This document contains no calculations or measurements, only machine-learned estimates of what each named method would give. Some random noise has been added.

The interfacial work of separation for Al2O3(100) (β-gallia structure) covered first with B at a coverage of 3/4 ML and then with Ir(001) (remark: not checked against measurements), according to ML-DFT-r2SCAN, is 0.2 J/m^2.
In the case of the Pd(001)/HfO2(111) (baddeleyite structure) interface after the addition of S at a dose of 1.2e15 cm^-2 (remark: not checked against measurements), the work of separation from ML-DFT-r2SCAN is about 0.21 J/m^2.
At the ML-DFT-r2SCAN level, the interfacial work of separation for La(001) in contact with La2O3(0001) (A-type sesquioxide type) across an interface containing O impurities at 1.3e15 cm⁻² (remark: not checked against measurements) is 0.9 J/m^2.
For Ta-ended TaN(10-12) (tungsten carbide structure) coated with W(110), with a sheet density of 7.0e14 H atoms per cm² at the boundary (remark: this method has passed no lab check, and failed one on pairs that react), the ML-r²SCAN+rVV10 work of separation (relaxed, with the impurity staying on whichever surface gives the lower energy) is 3.4 J/m^2.
Estimated relaxed work of separation (cost per unit area of detaching the film, with the impurity on the more favourable face) for Pb(001) on TaN(110) (rock salt structure) with 10.1 atoms of S per square nanometre between them (remark: not checked against measurements) (ML-DFT-r2SCAN): 0.4 J/m^2.
With exchange and correlation described by ML-DFT-r2SCAN, the relaxed separation work for the Cu(001)/VSi-ended V3Si(001) (A15 type) interface after the addition of Si at 2.3 atoms per nm² (remark: not checked against measurements) is 2.80 J/m^2.
Using ML-r²SCAN+rVV10, we find that the relaxed adhesion energy (work per area to split the interface, minimized over which surface keeps the impurity) for Ga(010) on ZrO2(110) (polar orthorhombic hafnia structure) with a sheet density of 6.3e14 H atoms per cm² trapped beneath the film (remark: this method failed a lab check: a work of adhesion's change between two substrates) is about 1.0 J/m^2.
Note on ZrC(001) (rock salt type) coated with Cd(0001), with P at an areal density of 8.1 nm^-2 at the boundary (remark: this method has passed no lab check, and failed one on pairs that react): relaxed separation work with ML-r²SCAN+rVV10 is 0.46 J/m^2.
For an overlayer of Al(111) on B-ended AlB2(0001) (aluminium diboride type) with Cl at a coverage of 2/3 ML at the buried interface (remark: this method has passed no lab check, and failed one on pairs that react), the relaxed work of separation (cost per unit area of detaching the film, with the impurity on the more favourable face) at the ML-r²SCAN+rVV10 level of theory is 0.52 J/m^2.
The short answer is that the ML-r²SCAN+rVV10 relaxed work of separation (cost per unit area of detaching the film, with the impurity on the more favourable face) for an interface holding H at an areal density of 2.6 nm^-2 between Au(001) and GeO2(100) (rutile structure) (remark: this method failed a lab check: a work of adhesion's change between two substrates) is 0.6 J/m^2.
System: the Rh(111)/Hf-ended SrHfO3(101) (orthorhombic perovskite type) interface after the addition of S at 9.8 atoms per nm² (remark: not checked against measurements); functional: ML-DFT-r2SCAN; relaxed work of adhesion: about 0.09 J/m^2.
Note that the ML-r²SCAN+rVV10 work of separation for the Ag(001)/Nb2O5(111) (B-type pentoxide type) interface after the addition of S at a coverage of 0.42 ML (remark: this method failed a lab check: a work of adhesion's change between two substrates) is about 0.3 J/m^2.
ML-r²SCAN+rVV10 puts the interfacial work of separation (both surfaces relaxed, impurity retained by the one that binds it more strongly) for the Pd(111)/MoC(10-10) (tungsten carbide type) interface after the addition of 7.3e14 F atoms per square centimetre (remark: this method has passed no lab check, and failed one on pairs that react) at 1.2 J/m^2.
